Surrogate-model predictions

Task: estimate the ML-predicted HSE06 result for a nearest-neighbor pair of a vacancy on the Ga site and a W_Ga substitution in wurtzite GaN.
Answer: binding energy (Fermi level at mid-gap) 3.33 eV

Q: What does estimated HSE06 give for a nearest-neighbor pair of an O_i interstitial and substitutional Fe on the Al sublattice in corundum (Al2O3)?
A: The binding energy (positive if they attract) (between neutral defects) is 0.47 eV.

Q: What does ML-estimated HSE06 give for the 1NN complex of the La-on-B substitution with one C atom in place of a host B atom in hexagonal BN?
A: The reaction energy gain for C_B(0) + La_B(-1) → C_B–La_B(-1) is 1.33 eV.

Task: estimate the ML-predicted HSE06 result for S at a site normally held by O directly beside the Li_Si substitutional defect in α-quartz SiO2 (space group P3221).
Answer: binding energy in the neutral charge state 4.91 eV

Task: estimate the ML-HSE06 result for one Be atom in place of a host Zr atom and Co at an interstitial site side by side in monoclinic ZrO2 (space group P21/c) (remark: shallow levels aren't counted).
Answer: transition level above valence band (+3/+1) 0.92 eV

Q: What does estimated HSE06 give for the Bi_Si-Cu_i complex in diamond cubic Si (space group Fd-3m) (remark: shallow levels aren't counted)?
A: The location of ε(+1/0) above the valence band edge is 0.81 eV.

Q: What does estimated HSE06 give for the nearest-neighbour pair of a single Y vacancy and C at a site normally held by Y in cubic Y2O3 (space group Ia-3) (remark: shallow levels aren't counted)?
A: The thermodynamic +2/+1 level above the valence band is 0.81 eV.

Q: What does surrogate HSE06 give for phosphorus on the oxygen site beside a Mg_Zn substitution in wurtzite ZnO (space group P63mc)?
A: The energy gain upon Mg_Zn(0) + P_O(+3) → Mg_Zn–P_O(+3) is 0.06 eV.